Estimates for ideal, clean interfaces

1. Ba2ZrO4 (001) [I4/mmm] with a lanthanum oxyselenide (0001) [P-3m1] overlayer: ML-r²SCAN+rVV10 work of separation 0.62 J/m²
2. mercuric fluoride (111) [Fm-3m] with a hafnium ditelluride (0001) [P-3m1] overlayer: ML-r²SCAN+rVV10 (remark: this method failed a lab check: work of separation) work of separation 0.6 J/m²